Estimated by a model fitted to DFT

Calculations on P4/mbm Hf3Ge2(100) on Pm-3m Ni3Ge(100) with surrogate r2SCAN+rVV10 yield a W_sep of 4.89 J/m2. With surrogate r2SCAN+rVV10, we obtain for BaSe(100) covered by Lu(10-10) (remark: this method failed a lab check: work of separation) a W_sep of 0.9 J/m2.